# Estimates from a network trained on simulations for possibly hypothetical materials (not simulated directly)

We ran ML-r2SCAN+rVV10 with HSE06 band edges on BaZnOS(010) contacted by Cu3Sn(001) (remark: this method failed a lab check) and found that its electron barrier height is 1.0 eV.
We ran ML-r2SCAN+rVV10 with HSE06 band edges on Ba2In2O5(100) contacted by Cr(111) (remark: this method failed a lab check) and found that its electron barrier height is 0.2 eV.
We ran ML-r2SCAN+rVV10 with HSE06 band edges on ZnPdF6(12-32) contacted by Rh2P(100) (remark: this method failed a lab check) and found that its electron barrier height is 0.6 eV.
We ran ML-r2SCAN+rVV10 with HSE06 band edges on SrGeTeO6(0001) contacted by K(110) (remark: this method failed a lab check) and found that its electron barrier height is 0.4 eV.
We ran ML-r2SCAN+rVV10 with HSE06 band edges on CdSnP2(100) contacted by Cr(100) (remark: this method failed a lab check) and found that its electron barrier height is 0.5 eV.
We ran ML-r2SCAN+rVV10 with HSE06 band edges on TiO2(101) (P42/mnm) contacted by LaBi(100) (remark: this method failed a lab check) and found that its electron barrier height is 0.4 eV.
When SrN2O6(100) contacted by TiIr3(110) is calculated with ML-r2SCAN+rVV10 with HSE06 band edges (remark: this method failed a lab check), the electron barrier height is 1.2 eV.
We ran ML-r2SCAN+rVV10 with HSE06 band edges on BaAu2O4(100) contacted by IrSi(101) (remark: this method failed a lab check) and found that its electron barrier height is 1.2 eV.